## melt-quenched amorphous Zn₀.₅₅In₀.₃₈Ge₀.₀₇Ox
ML-r²SCAN+rVV10 results
remark: a learned potential made the glass
density (d): 6.09 g/cm3

## BiWAsO₆ [C2, #5]
ML-r²SCAN+rVV10, without spin-orbit coupling, averaged at 300 K, over all directions results
avg. m_h*: 2.00 m_e

## Ra₆CrRu₂O₁₂ [C2/m, #12]
ML-HSE06 results
predicted band gap: 1.33 eV

## DyIr₆B₄ [P6/mmm, #191]
ML-r²SCAN, quasi-harmonic to first order results
direction-averaged linear expansion coefficient α_L(300 K) computed with the r2SCAN functional: 6.1 ppm/°C

## melt-quenched amorphous B₀.₅Zr₀.₄₅Mo₀.₀₅
ML-r2SCAN results
remark: a learned potential made the glass; the modulus is about 15% above a fully relaxed glass's
Young's modulus of elasticity: 182 GPa

## Y₅AgS₈ [C2/m, #12]
ML-HSE06 results
predicted band gap: 2.24 eV

## SrIn₂SnN₄ [Pmn2₁, #31]
ML-r2SCAN results
ε_elec from r2SCAN: 6.87

## Mo(110) on NiSi2(111) (fluorite structure)
ML-r²SCAN+rVV10 results
remark: this method failed a lab check
interface separation energy: 3.90 J m⁻²

## MnTe2 [Pa-3]
ML-HSE06 + SOC results
electron effective mass m*: 1.08 m_e

## BaSr2Tb4Se8S [P1], Tb on Sr's site
ML-r²SCAN+rVV10 with HSE06 band edges results
remark: further charges may be stable; 4f levels left out
(0/−1) defect level above the top of the valence band: 2.47 eV

## Y₂BC₂H [Pnma, #62]
ML-r2SCAN results
effective mass of holes: 0.55 m_e

## Si₃O₄N₂H₂ [Cc, #9]
ML-r²SCAN+rVV10 results
elastic shear modulus: 28.6 GPa